- AsCaISr in R3m: ML-r2SCAN+rVV10 electron effective mass m* 0.4 mₑ
- InCH$_{2}$ in P3m1: ML-r2SCAN+rVV10 electron effective mass m* 0.4 mₑ
- M-TaErO4: ML-r²SCAN electron effective mass m* 1.7 mₑ
- CsHMnO$_{10}$P$_{3}$ in C2: ML-r2SCAN+U electron effective mass m* 1.6 mₑ
- BiBrO$_{3}$Te in Aem2: ML-r2SCAN+rVV10 electron effective mass m* 0.7 mₑ
- F$_{8}$Fe$_{3}$GaO$_{12}$ in P2$_{1}$/c: ML-r2SCAN+rVV10 electron effective mass m* 14 mₑ
- CdF$_{6}$Sr$_{2}$ in P-31m: ML-r2SCAN+U+rVV10 electron effective mass m* 0.6 mₑ
- MnO$_{5}$RhZr in P2$_{1}$/c: ML-r2SCAN+U electron effective mass m* 3 mₑ